# Predictions of a model fitted to DFT

## glassy In–Zn–Ga–Sn–O (20.3 at.% In, 11.2 at.% Zn, 5.8 at.% Ga, 4.1 at.% Sn and 58.6 at.% O)
ML-r2SCAN results
remark: a learned potential made the glass
dielectric constant κ (static): 14.9